Surrogate-model predictions

Formula, Symmetry, System, Theory, Remark, Result
bixbyite In2O3, Ia-3, Ca occupying one In site and the H_i defect on neighbouring sites, surrogate HSE06, shallow levels aren't counted, transition level below conduction band (+1/0) 2.27 eV
4H-SiC, P63mc, nearest-neighbour configuration of In at a site normally held by Si and substitutional Si on the C site, surrogate HSE06, shallow levels aren't counted, depth of the 0/-1 level below the CBM 1.74 eV
ferroelectric orthorhombic HfO2, -, Mo on Hf's site next to Ta on Hf's site, surrogate HSE06, shallow levels aren't counted, CBM-referenced depth of ε(-4/-5) 0.44 eV